{"formula": "lanthanum calcium iridium silicide LaCaIr2Si2", "sg": "P-3m1", "xc": "ML-r²SCAN", "resistivity at 300 K [μΩ cm]": 28.7}
{"formula": "magnesium osmium fluoride MgOsF6", "sg": "R-3", "xc": "ML-r2SCAN and HSE06", "electronic permittivity": 2.31}
{"formula": "C13H11N7O3", "sg": "P2/c", "xc": "ML-r2SCAN+D4", "shear modulus [GPa]": 5.9}
{"formula": "V-Pt-Ga compound V6PtGa5", "sg": "Immm", "xc": "ML-r²SCAN", "shear modulus [GPa]": 76}
{"formula": "β-Ga0.75Al1.25O3–β-Ga1.25Al0.75O3 heterointerface, pseudomorphic on β-Al0.75In0.5Ga0.75O3(010)", "xc": "an ML model of a dielectric-dependent hybrid with spin–orbit coupling", "remark": "this method failed a lab check", "hole barrier from the first layer into the second [eV]": -0.10}
{"formula": "Al2CuF16OTl2", "sg": "P1", "xc": "ML-HSE06", "predicted band gap [eV]": 2.71}
{"formula": "Ti-Rh-Ag compound TiRh2Ag", "sg": "Fm-3m", "case": "(110) surface", "xc": "ML-r²SCAN", "work function [eV]": 4.55}
{"formula": "P6/mmm LaGa2(10-12) on R-3m AgScO2(01-12), fit 3", "xc": "ML-r2SCAN+rVV10 with HSE06 band edges", "remark": "this method failed a lab check", "electron barrier [eV]": 0.81}
{"formula": "amorphous Ga63Y28Hf9 oxide", "xc": "ML-r2SCAN+rVV10", "remark": "a learned potential made the glass", "density [g/cm³]": 5.68}
{"formula": "ScPd2Ga on diamond(100)", "xc": "ML-r²SCAN", "interface energy [J/m²]": 3.95}
{"formula": "lanthanum platinum oxide La2PtO5", "sg": "P2_1/c", "case": "(10-1) surface, from the bulk band edges", "xc": "ML-HSE06", "ionization potential [eV]": 5.55}
{"formula": "RhAs on GaAs(100)", "xc": "ML-r²SCAN", "interface energy [J/m²]": 0.89}
{"formula": "scandium yttrium oxide ScY3O6", "sg": "P2_1/m", "xc": "ML-r2SCAN+rVV10", "mean lattice thermal conductivity with one isotope of each element at 300 K by the Boltzmann equation in r2SCAN [W/(m K)]": 5.0}
{"formula": "In0.0625Al0.9375As0.625Sb0.375–In0.0625Al0.6875Ga0.25As0.5625Sb0.4375 heterointerface, pseudomorphic on In0.375Ga0.625As(001)", "xc": "ML-HSE06 with spin–orbit coupling", "remark": "this method failed a lab check", "hole barrier from the first layer into the second [eV]": -0.15}
{"formula": "Ba6Lu2O18Ta3Tl", "sg": "C2/m", "case": "(112) surface, from the bulk band edges", "xc": "ML-HSE06", "ionization potential [eV]": 6.73}
{"formula": "calcium platinum germanide CaPt4Ge2", "sg": "P4_2/mnm", "xc": "ML-PBEsol with spin–orbit coupling", "resistivity at 300 K [μΩ cm]": 38.2}
{"formula": "Al(111) on Ti2N(111) (anti-rutile structure)", "xc": "ML-r2SCAN+rVV10", "remark": "this method failed a lab check", "work of separation [J/m²]": 2.37}
{"formula": "lanthanum indium telluride La5InTe8", "sg": "I-4", "xc": "ML-r2SCAN+rVV10", "bulk modulus [GPa]": 49.2}
{"formula": "a-Si0.5Sm0.5O1.27N0.32/1L-WS2 interface", "xc": "ML-r2SCAN with hybrid band edges", "remark": "a learned potential made the glass; this method failed a lab check; 4f levels left out", "electron barrier [eV]": 2.54}
{"formula": "amorphous Y81Fe19 oxynitride with 38% N", "xc": "ML-r2SCAN+rVV10", "remark": "a learned potential made the glass", "Young's modulus [GPa]": 107}
{"formula": "CdNa2S6Si2", "sg": "Cc", "case": "(11-1) surface, from the bulk band edges", "xc": "ML-HSE06", "ionization potential [eV]": 6.57}
{"formula": "Co3Pb/a-HfO2 gate stack", "xc": "ML-r²SCAN", "remark": "a learned potential made the glass; this method failed a lab check", "effective work function [eV]": 4.28}
{"formula": "Hf-Co-In compound Hf5Co4In", "sg": "P4/mmm", "xc": "ML-r²SCAN", "plasma frequency [eV]": 3.03}
{"formula": "In3SbTe6", "sg": "Amm2", "xc": "ML-r2SCAN+rVV10", "mean electron effective mass [electron masses]": 0.35}
{"formula": "strontium dinitrate (Sr(NO3)2)", "sg": "Pa-3", "case": "interstitial H atom (H_i)", "xc": "ML-r2SCAN with HSE06 band edges", "remark": "further charges may be stable", "transition level above valence band (+1/0) [eV]": 3.12}
{"formula": "Mg3WO6", "sg": "R-3", "case": "C on O's site", "xc": "ML-HSE06", "remark": "further charges may be stable", "transition level above valence band (+1/0) [eV]": 3.43}
{"formula": "cubic BAs(110) deposited on orthorhombic antiperovskite Sr3SiO(010)", "xc": "ML-r2SCAN+rVV10 with HSE06 band edges", "valence offset (film less substrate) [eV]": -0.64}
{"formula": "copper zinc tin oxide Cu2ZnSnO4", "sg": "Cm", "case": "copper–zinc anti-site defect pair, charge: 0", "xc": "ML-r²SCAN", "energy to exchange two nearby atoms [eV]": 0.32}
{"formula": "B8GaIr24Si7", "sg": "Pm-3m", "case": "(110) surface", "xc": "ML-r²SCAN", "surface energy [J/m²]": 2.03}
{"formula": "Ti-Ni compound TiNi2", "sg": "P6/mmm", "case": "(10-11) surface", "xc": "ML-r2SCAN+rVV10", "surface energy [J/m²]": 2.34}
{"formula": "tetragonal GeO2(100) deposited on perovskite GdGaO3(001)", "xc": "ML-r2SCAN+rVV10 with HSE06 band edges", "remark": "4f levels left out", "valence offset (film less substrate) [eV]": 0.36}
{"formula": "Cd5OS4", "sg": "I-4", "case": "(100) surface", "xc": "ML-r2SCAN+rVV10", "ionization potential [eV]": 6.19}